# Output of a DFT surrogate for materials that may not exist (not first-principles results)

Task: estimate the ML-r²SCAN result for yttrium(III) hydroxide (P6_3/m).
Answer: Pugh's ratio B/G 2.30

Task: estimate the ML-r²SCAN result for Cu4Al intermetallic (I4/m).
Answer: imaginary part of the dielectric constant at a wavelength of 633 nm 2.4